| compound | space group | functional | Debye characteristic temperature [K] |
|---|---|---|---|
| ScTaNi2SnGe | P42/m | ML-DFT-r2SCAN | 384 |